Estimated by a model fitted to DFT

* VIr3 (100) [Pm-3m]/HfPdSn (100) [F-43m] interface: surrogate r2SCAN+rVV10 (remark: this method failed a lab check: work of separation) ideal work of separation (W_sep) 4.25 J m-2
* Cmcm HfGe2(010) on P63/mmc Mg(0001): surrogate r2SCAN+rVV10 ideal work of separation (W_sep) 1.96 J m-2
* YB12 (111) [Fm-3m]/AgAlSe2 (101) [I-42d] interface: surrogate r2SCAN+rVV10 (remark: this method failed a lab check: work of separation) ideal work of separation (W_sep) 1.27 J m-2
* TiH2 (101) [I4/mmm]/LaCuO3 (11-20) [R-3c] interface: surrogate r2SCAN+rVV10 ideal work of separation (W_sep) 3.51 J m-2
* Sm (0001) [P63/mmc]/MgF2 (100) [P42/mnm] interface: surrogate r2SCAN+rVV10 (remark: this method failed a lab check: work of separation) ideal work of separation (W_sep) 0.73 J m-2
* C2 Ni5Ge3(100) on P63mc CdS(10-10): surrogate r2SCAN+rVV10 (remark: this method failed a lab check: work of separation) ideal work of separation (W_sep) 1.47 J m-2
* P63mc MgTe(10-10) on P63/mmc LiO(10-10): surrogate r2SCAN+rVV10 ideal work of separation (W_sep) 0.64 J m-2
* MoP2 (010) [Cmc21]/Zr2Ni (101) [I4/mcm] interface: surrogate r2SCAN+rVV10 ideal work of separation (W_sep) 3.64 J m-2
* PdCoO2 (0001) [R-3m]/TiO2 (100) [P42/mnm] interface: surrogate r2SCAN+rVV10 (remark: this method failed a lab check: work of separation) ideal work of separation (W_sep) 1.73 J m-2
* Cmcm BaPd(111) on P-6m2 MoP(10-10): surrogate r2SCAN+rVV10 ideal work of separation (W_sep) 2.15 J m-2
* Cu (100) [Fm-3m]/Sr3GaN3 (0001) [P63/m] interface: surrogate r2SCAN+rVV10 (remark: this method failed a lab check: work of separation) ideal work of separation (W_sep) 1.5 J m-2
* VIr3 (110) [Pm-3m]/CuInS2 (110) [I-42d] interface: surrogate r2SCAN+rVV10 (remark: this method failed a lab check: work of separation) ideal work of separation (W_sep) 2.86 J m-2
* Ti2N (210) [P42/mnm]/TiSb2 (112) [I4/mcm] interface: surrogate r2SCAN+rVV10 ideal work of separation (W_sep) 2.92 J m-2
* P (010) [Cmce]/SrSi6N8 (110) [Imm2] interface: surrogate r2SCAN+rVV10 ideal work of separation (W_sep) 0.86 J m-2
* Pnma NiGe(101) on R-3m RbTmS2(0001): surrogate r2SCAN+rVV10 (remark: this method failed a lab check: work of separation) ideal work of separation (W_sep) 0.39 J m-2
* Mn2Au (001) [I4/mmm]/MgBr2 (0001) [P-3m1] interface: surrogate r2SCAN+rVV10 (remark: this method failed a lab check: work of separation) ideal work of separation (W_sep) 0.3 J m-2
* Ga (001) [Cmce]/NdZn (110) [Pm-3m] interface: surrogate r2SCAN+rVV10 ideal work of separation (W_sep) 2.1 J m-2
* CuTe (001) [Pmmn]/Li2ZrF6 (10-11) [P-31m] interface: surrogate r2SCAN+rVV10 (remark: this method failed a lab check: work of separation) ideal work of separation (W_sep) 0.16 J m-2
* I4/mmm In(110) on P-3m1 CaMg2Bi2(0001): surrogate r2SCAN+rVV10 (remark: this method failed a lab check: work of separation) ideal work of separation (W_sep) 0.73 J m-2
* R-3m MgB9N(0001) on Fm-3m ZrO2(111): surrogate r2SCAN+rVV10 ideal work of separation (W_sep) 1.35 J m-2
* Ir (110) [Fm-3m]/Ti6Ge5 (010) [Ibam] interface: surrogate r2SCAN+rVV10 ideal work of separation (W_sep) 5.7 J m-2
* Sr(111) on MoB2(01−12) (rhombohedral MoB2 structure): surrogate r2SCAN+rVV10 (remark: this method has passed no lab check, and failed one on pairs that react) separation work 2.42 J m-2
* HoTl (111) [Pm-3m]/Nb2Se (100) [C2/m] interface: surrogate r2SCAN+rVV10 ideal work of separation (W_sep) 1.94 J m-2
* GdScO3 (110) [Pnma]/LaGaO3 (110) [Pnma] interface: surrogate r2SCAN+rVV10 ideal work of separation (W_sep) 3.19 J m-2
* Pnma PdGe(111) on Fd-3m Si(111): surrogate r2SCAN+rVV10 (remark: this method failed a lab check: work of separation) ideal work of separation (W_sep) 2.52 J m-2
* ZrAl3 (001) [I4/mmm]/MoC (10-10) [P-6m2] interface: surrogate r2SCAN+rVV10 ideal work of separation (W_sep) 4.57 J m-2
* Im-3m W(110) on Immm Rb2PtS2(001): surrogate r2SCAN+rVV10 (remark: this method failed a lab check: work of separation) ideal work of separation (W_sep) 0.48 J m-2
* Co (110) [Fm-3m]/LaNbO4 (110) [C2/c] interface: surrogate r2SCAN+rVV10 (remark: this method failed a lab check: work of separation) ideal work of separation (W_sep) 1.03 J m-2
* Mg (10-11) [P63/mmc]/Pd2Si (10-10) [P-62m] interface: surrogate r2SCAN+rVV10 ideal work of separation (W_sep) 2.64 J m-2
* BaTiO3 (210) [P4mm]/SrIn2P2 (10-10) [P63/mmc] interface: surrogate r2SCAN+rVV10 ideal work of separation (W_sep) 0.71 J m-2
* P-6m2 TaN(10-10) on P6/mmm VB2(10-12): surrogate r2SCAN+rVV10 ideal work of separation (W_sep) 3.56 J m-2
* P-3m1 CaCd2Sb2(0001) on Fm-3m ZrO2(111): surrogate r2SCAN+rVV10 ideal work of separation (W_sep) 0.51 J m-2